Surrogate-model predictions for materials that may not exist:

[ML-r2SCAN+rVV10] MgF₂(110)/YCuO₂(10-10) interface (remark: this method failed a lab check): work of separation = 0.87 J/m²
[ML-r2SCAN+rVV10] R-3c LaAlO3(01-12) on C2/c CaGa4O7(20-1) (remark: this method failed a lab check): work of separation = 2.14 J/m²
[ML-r2SCAN+rVV10] I41/amd TiO2(112) on I4/mmm Sr2TiO4(001), fit 2 (remark: this method failed a lab check): work of separation = 0.62 J/m²
[ML-r2SCAN+rVV10] R-3m PtCoO2(0001) on C2/c Pd5B2(201) (remark: this method failed a lab check): work of separation = 4.87 J/m²
[ML-r2SCAN+rVV10] SrCN₂(01-12)/cubic HfO₂(110) interface (remark: this method failed a lab check): work of separation = 1.51 J/m²
[ML-r2SCAN+rVV10] ScPdSb(100)/ScAlN₂(010) [wurtzite (10-10)] interface (remark: this method failed a lab check): work of separation = 1.61 J/m²
[ML-r2SCAN+rVV10] ZnAl₂S₄(100)/MgI₂(0001) interface (remark: this method failed a lab check): work of separation = 0.16 J/m²
[ML-r2SCAN+rVV10] TaIrTe₄(001)/Ba₂ZrO₄(110) interface (remark: this method failed a lab check): work of separation = 0.35 J/m²